Every entry in this file is a machine-learned estimate of what the listed functional would return, not a calculated or measured result. Some random noise has been added.

For the segregation energy (dopant energy at the best interface site minus that inside the semiconductor) of Al on the Ge sublattice sitting between the Pd2Si film and the Ge (111) surface (remark: an idealized interface), ML-estimated r2SCAN yields -1.3 eV.
The work of separation after relaxation obtained with ML-estimated r2SCAN for Ca (111) on TiSi (210) with 1.3e15 B atoms per square centimetre between them (remark: not checked against measurements) is about 2.2 J m-2.
Here the segregation energy per atom (most stable interface position minus a position inside the semiconductor) for a substitutional As atom at the interface between Ti3Ir and Si (110) (remark: an idealized interface) is given by ML-estimated r2SCAN as -1.0 eV.
The pair binding energy for neutral pair from neutral constituents (positive = bound) for the Pd_i–Ag_i complex in diamond cubic silicon (Fd-3m, cubic), according to ML-estimated HSE06, is about 0.8 eV.
For a system consisting of the dopant-decorated vacancy CV in Ge (germanium) after capturing Ti at an interstitial site (remark: all defects neutral), the ML-estimated HSE06 binding energy of the added interstitial is 4.6 eV.
According to ML-estimated r2SCAN, the interfacial segregation energy (energy at the preferred interface site, taking the semiconductor interior as zero) for an interface between Zr5Si3 and Si (111) containing As on a host lattice site (remark: an idealized interface) equals about -1.56 eV.
For one Nb atom in an interstitial position bound to a vacancy decorated with four B on adjacent substitutional sites in diamond cubic silicon (No. 227), the ML-estimated HSE06 sequential binding energy (energy with which the preformed neutral cluster holds one further neutral interstitial) is 3.7 eV.
System: the amorphous Zr0.9Y0.1O1.95/Si (001) interface with the vanadium interstitial (remark: an idealized interface; a learned potential made the glass); functional: ML-estimated r2SCAN; energy of segregation (dopant at the optimal interface site minus dopant in the semiconductor): 0.2 eV.
The bulk-to-interface segregation energy that ML-estimated r2SCAN assigns to an interstitial C atom placed at the Os (hcp)-on-Si (001) interface (remark: an idealized interface) is -2.9 eV.
For the best-site segregation energy (interface minus semiconductor interior) of one Au atom in an interstitial position at the interface of Si (001) with an overlayer of ScRh (relaxed from COD 2310892) (remark: an idealized interface), ML-estimated r2SCAN yields -2.01 eV.
The ML-estimated r2SCAN value of the relaxed work of separation (impurity left on the energetically preferred surface) for the Nb (110)/Ta-terminated tungsten carbide-type TaN (0001) stack with 11.4 atoms of Cl per square nanometre between the layers (remark: not checked against measurements) is 0.68 J m-2.
The minimum segregation energy (interface minus semiconductor interior, at the most favourable site) that ML-estimated r2SCAN assigns to an interstitial Pt atom at the interface of Ge (110) with an overlayer of Ru2Si (remark: an idealized interface) is -2.1 eV.
The ML-estimated r2SCAN solute segregation energy (energy with the dopant at its preferred interface site less that with it in the semiconductor) for the ErSi/Si (110) interface with an interstitial Na atom (remark: an idealized interface) is -0.1 eV.
In this work, the relaxed work of separation for Na (110) deposited over a sheet density of 6.8e14 C atoms per cm² on Ru-terminated RuSi (111) (remark: not checked against measurements) at the ML-estimated r2SCAN level is about 1.3 J m-2.
Result for a single Sc interstitial sitting between the PtAl2 film and the Si (110) surface (remark: an idealized interface), ML-estimated r2SCAN level, best-site segregation energy (interface minus semiconductor interior): -3.31 eV.
